Estimates, from a fitted model

# ML-estimated Debye temperature Θ_D [kelvin]; ML-estimated ΔH_f [eV/atom]; ML-estimated volume per atom [Å³]
Li3Te2Au (R-3c): 189 -0.84 21.8
Ba0.42Ni4Sb2.3Si9.7: 431 -0.26 16.44
CrPd2Ga4: 312 -0.44 15.35
Al0.31Zn0.7Co0.495Ni0.495: 457 -0.32 12.18
Ca0.11Sr0.89Pd3P: 227 -0.84 17.78
LuFe8.38Ga3.62: 373 -0.22 13.59
H3P: 235 0.02 13.85
ZrAlAu2: 165 -0.65 17.39